Estimates, from a fitted model

# ML-estimated band-gap energy [electron volts]; ML-estimated thermal conductivity [W m⁻¹ K⁻¹]
Cd0.783Fe2.117GeTe2 is 0.67 3.08
Bi0.9La0.1Ga2S4 (Imma, no. 74) is 1.8 1.27
Na2Mg1.2Ca0.8Se3 is 3.3 1.45
Zn0.6Be0.4Te is 2.8 8.7
Sc(AlSe2)3 is 2.2 1.30
Hg0.95Cd0.05S is 1.4 0.76
ScTlFe2Te4 is 0.40 1.16
Yb3.3Ga4.7O12 is 3.8 5.6
Zr0.04Ti0.96O2 is 3.2 5.2
KMgO4V is 3.6 2.48
N3SnTa is 1.7 12.1
Li4Mo0.06Cr0.94SbO6 is 2.7 2.43
BaAl2(P2S7)2 (C2/c) is 3.1 1.29
BaSe4SnSr is 2.2 0.75
Yb0.99Bi0.01Se is 1.4 2.78
Ag2Ba2CoS2Se2 is 1.4 0.75